A fitted model's guesses for possibly hypothetical materials:

Within ML-hybrid DFT (HSE06), Cl2 Dy2 N2 [P-3m1, #164] (remark: 4f levels left out) is found to have an estimated E$_{gap}$ of 1.41 eV.